Crystal, Symmetry, Theory, Hole eff. mass (c direction) [m₀]
Rb3BiAs2Br7Cl7, P6_3mc, ML-r2SCAN+rVV10, 1.1